Task: estimate the ML-DFT (r2SCAN) result for titanium on a cadmium telluride (110) substrate.
Answer: specific interface energy γ_i 0.1 J m-2